{"formula": "Hf3Lu on an Al2O3 substrate, with 4.5 O/nm² at the interface", "xc": "ML-r2SCAN meta-GGA", "remark": "a learned potential made the glass", "work of separation with slabs frozen at the interface geometry [J/m2]": 3.2}
{"formula": "Si3Ir on a HfO2 substrate", "xc": "ML-r2SCAN meta-GGA", "remark": "a learned potential made the glass", "work of separation with slabs frozen at the interface geometry [J/m2]": 2.2}
{"formula": "TlNi on a SiO2 substrate", "xc": "ML-r2SCAN meta-GGA", "remark": "a learned potential made the glass", "work of separation with slabs frozen at the interface geometry [J/m2]": 0.1}
{"formula": "Nb3Sb on a HfSiO4 substrate", "xc": "ML-r2SCAN meta-GGA", "remark": "a learned potential made the glass", "work of separation with slabs frozen at the interface geometry [J/m2]": 0.7}